a-BGaO3/single-layer WSe2 heterojunction
functional: ML-r²SCAN with hybrid band edges
remark: a learned potential made the glass; this method failed a lab check
electron barrier: 0.49 eV

amorphous Lu0.8Tm0.2O1.09N0.27 on GaN
functional: ML-r²SCAN with hybrid band edges
remark: a learned potential made the glass; this method failed a lab check; 4f levels left out
electron barrier: 1.04 eV

amorphous SrTiO3 on Si3Ge
functional: ML-r²SCAN with hybrid band edges
remark: a learned potential made the glass; this method failed a lab check
electron barrier: 1.47 eV

a-Hf0.8Zn0.2O1.8/GaN heterojunction
functional: ML-r²SCAN with hybrid band edges
remark: a learned potential made the glass; this method failed a lab check
electron barrier: 1.67 eV

amorphous Ta0.6Si0.4O2.3 on In2AsP
functional: ML-r²SCAN with hybrid band edges
remark: a learned potential made the glass; this method failed a lab check
electron barrier: 2.57 eV

a-Pr0.7Al0.3O1.5/Ge heterojunction
functional: ML-r²SCAN with hybrid band edges
remark: a learned potential made the glass; this method failed a lab check; 4f levels left out
electron barrier: 2.81 eV

amorphous B0.8Ti0.2O1.16N0.29 on monolayer MoS2
functional: ML-r²SCAN with hybrid band edges
remark: a learned potential made the glass; this method failed a lab check
electron barrier: 1.69 eV

amorphous Sr0.6Ti0.4O1.4 on 4H-SiC
functional: ML-r²SCAN with hybrid band edges
remark: a learned potential made the glass; this method failed a lab check
electron barrier: 0.06 eV

a-Nd0.7Zr0.3O1.65/In2AsP heterojunction
functional: ML-r²SCAN with hybrid band edges
remark: a learned potential made the glass; this method failed a lab check; 4f levels left out
electron barrier: 2.80 eV

amorphous Si0.8Hf0.2O2 on Si
functional: ML-r²SCAN with hybrid band edges
remark: a learned potential made the glass; this method failed a lab check
electron barrier: 2.69 eV

a-Ca0.7Hf0.3O1.3/single-layer WS2 heterojunction
functional: ML-r²SCAN with hybrid band edges
remark: a learned potential made the glass; this method failed a lab check
electron barrier: 3.10 eV

a-Ta0.8Hf0.2O2.4/4H-SiC heterojunction
functional: ML-r²SCAN with hybrid band edges
remark: a learned potential made the glass; this method failed a lab check
electron barrier: 0.41 eV

a-Si0.9Sc0.1O1.95/InGaSb2 heterojunction
functional: ML-r²SCAN with hybrid band edges
remark: a learned potential made the glass; this method failed a lab check
electron barrier: 4.54 eV

a-Ca0.6Hf0.4O1.4/GaP heterojunction
functional: ML-r²SCAN with hybrid band edges
remark: a learned potential made the glass; this method failed a lab check
electron barrier: 1.28 eV

a-Ho0.8Zr0.2O1.37N0.15/4H-SiC heterojunction
functional: ML-r²SCAN with hybrid band edges
remark: a learned potential made the glass; this method failed a lab check; 4f levels left out
electron barrier: 0.06 eV

a-Al0.5Ho0.5O0.91N0.39/Ga2AsP heterojunction
functional: ML-r²SCAN with hybrid band edges
remark: a learned potential made the glass; this method failed a lab check; 4f levels left out
electron barrier: 1.29 eV